Throughout this document, values are a machine-learned model's estimates of what the named functional would produce, not calculations or measurements. Some random noise has been added.

Note on one N atom in an interstitial position at an interface site in the ScP (relaxed from COD 2310238)/Si(001) stack (remark: an idealized interface): segregation energy (best interface site versus semiconductor bulk, negative values favour pile-up) with ML-r2SCAN is -2.2 eV.
Question: For a single Al atom replacing Si directly beside substitutional Br in silicon (remark: all defects neutral), what is the pairwise binding energy in ML-HSE06? Answer: about 2.4 eV.
Density functional theory with ML-r2SCAN puts the segregation energy (best interface site versus semiconductor bulk, negative values favour pile-up) for Be occupying one Si site placed at the Sr (fcc)-on-Si(111) interface (remark: an idealized interface) at -1.5 eV.
For the work of separation (relaxed separated slabs minus the joined interface, per unit area, with the impurity on its preferred side) for Cd(0001) in contact with M′-fergusonite-type YTaO4(-111) across an interface containing H at an areal density of 2.9 nm^-2 (remark: not checked against measurements), the ML-r2SCAN value is 0.40 J/m².
In the ML-r2SCAN+rVV10 description of a film of Ni(111) on Pt-ended delafossite-type PtCoO2(0001) with an amount of C equivalent to 3/4 ML at the interface (remark: this method has passed no lab check, and failed one on pairs that react), the interfacial work of separation is about 5.2 J/m².
What does ML-HSE06 give for the pairwise binding energy of the La_Ti substitutional defect next to one La atom in place of a host Ti atom in rutile TiO2 (remark: all defects neutral)? about -0.46 eV.
In ML-HSE06, the binding energy (energy released when two neutral defects form a neutral pair) associated with the nearest-neighbour configuration of a single Na interstitial and an interstitial W atom in zinc-blende ZnSe is 0.43 eV.
Our ML-r2SCAN estimate of the work of separation (relaxed separated slabs minus the joined interface, per unit area, with the impurity on its preferred side) for the NiAl(110)/Co2Si-type Ni2Si(210) interface after the addition of 0.14 ML of Cl (remark: not checked against measurements) is about 0.8 J/m2.
In the case of the CuPd(110)-on-spinel-type ZnGa2O4(001) interface carrying an amount of O equivalent to 0.25 ML (remark: not checked against measurements), the relaxed work of separation from ML-r2SCAN is 0.6 J/m2.
The ML-HSE06 number for the neutral-state binding energy of a single Al atom replacing Ga immediately neighbouring B at a site normally held by In in InGaAs2 is 0.1 eV.
ML-r2SCAN | the S interstitial sitting between the amorphous Hf0.7Al0.3O1.59N0.18 film and the SiGe(001) surface (remark: an idealized interface; a learned potential made the glass) | interface segregation energy | -1.7 eV
Property: relaxed separation energy per unit area; system: Re(0001) on Pb-ended PbTiO3(100) (tetragonal perovskite structure) with F at a dose of 2.3e14 cm^-2 where the two meet (remark: this method failed a lab check: a work of adhesion's change between two substrates); ML-r2SCAN+rVV10 value: 0.8 J/m2.
